Surrogate-model predictions

* zinc blende-type BN (110) with a Mo (110) overlayer: ML-r2SCAN+rVV10 (remark: this method failed its lab check) work of separation 2.7 J/m²
* IrGe4 (10-11) covered by PtCoO2 (11-20): ML-r2SCAN+rVV10 work of separation 2.23 J/m²
* Be2C (111) covered by AgI (111)A: ML-r2SCAN+rVV10 work of separation 0.45 J/m²
* rhombohedral GeTe (11-20) covered by Cu3Au (100): ML-r2SCAN+rVV10 (remark: this method failed a lab check: work of separation) work of separation 1.71 J/m²
* ZnWO4 (111) covered by Mg2NF (101): ML-r2SCAN+rVV10 work of separation 0.78 J/m²
* YPtSb (110) covered by V3B2 (201): ML-r2SCAN+rVV10 (remark: this method failed a lab check: work of separation) work of separation 2.7 J/m²
* Y2BiO2 (103) covered by V8N (100): ML-r2SCAN+rVV10 work of separation 2.61 J/m²
* Ho2O3 (110) covered by Mo3B2 (110): ML-r2SCAN+rVV10 (remark: this method failed a lab check: work of separation) work of separation 2.18 J/m²
* C2/m Ni3Sn4(100) on P4/mbm YB4(100): ML-r2SCAN+rVV10 work of separation 2.57 J/m²
* Cu3VS4 (110) covered by YCrO3 (100): ML-r2SCAN+rVV10 work of separation 1.16 J/m²
* KLuS2 (10-11) covered by YbIn (110): ML-r2SCAN+rVV10 (remark: this method failed a lab check: work of separation) work of separation 0.63 J/m²
* Ta5B6 (010) covered by LaTe (100): ML-r2SCAN+rVV10 work of separation 2.43 J/m²
* Au (100) covered by Co2FeAl (110): ML-r2SCAN+rVV10 work of separation 3.37 J/m²
* P63/mmc PtSn(10-10) on Fm-3m Pd(111): ML-r2SCAN+rVV10 work of separation 2.85 J/m²
* KI (110) covered by V2AlC (0001): ML-r2SCAN+rVV10 (remark: this method failed a lab check: work of separation) work of separation 0.78 J/m²
* ferroelectric orthorhombic ZrO2 (100) covered by SrNbO3 (010): ML-r2SCAN+rVV10 (remark: this method failed a lab check: work of separation) work of separation 1.46 J/m²
* LiOH (001) covered by PtCoO2 (0001): ML-r2SCAN+rVV10 (remark: this method failed a lab check: work of separation) work of separation 1.22 J/m²
* I-42d ZnSiAs2(110) on R-3 CaSnO3(10-14): ML-r2SCAN+rVV10 work of separation 1.51 J/m²
* LiTaO3 (11−20) with a Ca (111) overlayer: ML-r2SCAN+rVV10 (remark: this method failed a lab check: a work of adhesion's change between two substrates) work of separation 1.84 J/m²
* PrPt2 (110) covered by VH2 (111): ML-r2SCAN+rVV10 work of separation 2.44 J/m²
* Ni (111) covered by Pm (0001): ML-r2SCAN+rVV10 work of separation 3.61 J/m²
* SrHfO3 (010) covered by LaS (100): ML-r2SCAN+rVV10 (remark: this method failed a lab check: work of separation) work of separation 1.82 J/m²
* RbTmO2 (10-14) covered by Ru (10-10): ML-r2SCAN+rVV10 (remark: this method failed a lab check: work of separation) work of separation 1.32 J/m²
* R-3m Sb2Te3(0001) on Pnma BaCu2Se2(100): ML-r2SCAN+rVV10 work of separation 0.57 J/m²
* Th3Sb4 (110) covered by Pd3B (001): ML-r2SCAN+rVV10 (remark: this method failed a lab check: work of separation) work of separation 2.3 J/m²
* 4H SiC (11-20) covered by GdScO3 (110): ML-r2SCAN+rVV10 work of separation 2.87 J/m²
* baddeleyite-type HfO2 (001) with a Mg (0001) overlayer: ML-r2SCAN+rVV10 (remark: this method failed a lab check: a work of adhesion's change between two substrates) work of separation 1.12 J/m²
* Pnma SrNbO3(010) on Fm-3m Rh(111): ML-r2SCAN+rVV10 work of separation 3.34 J/m²
* P4/mmm TaRu(101) on Pbcn V2C(010): ML-r2SCAN+rVV10 work of separation 4.68 J/m²
* Nb4AlC3 (0001) covered by Au (111): ML-r2SCAN+rVV10 work of separation 3.52 J/m²
* Sr2Si (100) covered by NiSi (001): ML-r2SCAN+rVV10 (remark: this method failed a lab check: work of separation) work of separation 1.87 J/m²
* I41/amd YSi2(001) on C2/c Ba2ZnO3(001): ML-r2SCAN+rVV10 (remark: this method failed a lab check: work of separation) work of separation 1.3 J/m²